# ML estimates for known or invented materials (not calculations)

Calculations on In4Rh2Ca3 (space group C2/m) with ML-DFT-r2SCAN yield an elastic constant (C12) of 47 GPa.
With ML-DFT-r2SCAN, we obtain for Pd6Sr2GeAs (space group R-3m) an elastic constant (C12) of 70 GPa.
With ML-r2SCAN+U, we obtain for RuCrF6 (space group P-1) an elastic constant (C12) of 11 GPa.
Calculations on MnY2Cr2S6 (space group C2/m) with ML-DFT-r2SCAN yield an elastic constant (C12) of 45 GPa.
Calculations on Na4Ag3Mg (space group R-3m) with ML-DFT-r2SCAN yield an elastic constant (C12) of 19 GPa.
With ML-DFT-r2SCAN, we obtain for Ir2Pt4Ca (space group I4/mmm) an elastic constant (C12) of 185 GPa.
With ML-DFT-r2SCAN, we obtain for SeGaIrZn2 (space group P3221) an elastic constant (C12) of 81 GPa.
With ML-DFT-r2SCAN, we obtain for Sn2La6BO (space group Fm-3m) an elastic constant (C12) of 31 GPa.
Calculations on Al2AuPd8 (space group C2/m) with ML-DFT-r2SCAN yield an elastic constant (C12) of 146 GPa.
With ML-DFT-r2SCAN, we obtain for Al21Sn14Ir5 (space group Immm) an elastic constant (C12) of 57 GPa.
With ML-DFT-r2SCAN, we obtain for In2HgCu2Se5 (space group Cm) an elastic constant (C12) of 37 GPa.
With ML-DFT-r2SCAN, we obtain for strontium niobium oxynitride (SrNbO2N) (space group Pmc21) an elastic constant (C12) of 93 GPa.